Machine-learning estimates for real and hypothetical materials

[ML-r²SCAN] C16H10N2O3 [P-1]: electronic permittivity = 3.33
[ML-HSE06] KOGeN [P-1]: estimated band gap = 4.04 eV
[ML-r²SCAN] Li-doped Ta at 550 K: free energy of segregation to grain boundaries = -0.89 eV
[an ML model of a dielectric-dependent hybrid+SOC] β-Ga2O3/β-Al0.25In0.5Ga1.25O3 on β-Ga2O3(001) (remark: this method failed a lab check): hole barrier from the first layer into the second = -0.19 eV
[ML-r²SCAN] Y16Bi2C7N [P4mm], (111) surface plane: surface energy = 1.05 J/m2
[ML-r²SCAN] olivine-type NaSmGeO4: hole mass = 3.8 m_e
[ML-r²SCAN] Na4Mn5O12 [C2]: hole mass = 13.9 m_e
[ML-HSE06] SrSO4 [Pnma], C on O's site (remark: further charges may be stable): transition level above valence band (0/-1) = 4.53 eV
[ML-HSE06+SOC] In0.1875Al0.125Ga0.6875As0.4375P0.5625/MgS heterojunction, (001) orientation, at the in-plane lattice constant of GaP0.5625Sb0.4375 (remark: this method failed a lab check): hole barrier from the first layer into the second = 2.26 eV
[ML-r²SCAN+rVV10] W(110)/1L MoS2 junction: unrelaxed work of separation = 1.91 J/m²
[ML-r²SCAN] amorphous W54B28Mo18 (remark: a learned potential made the glass): formation energy = 0.11 eV/atom
[ML-r²SCAN] Ge(SO3)2 [P-1], (-111) surface: ionization potential = 7.68 eV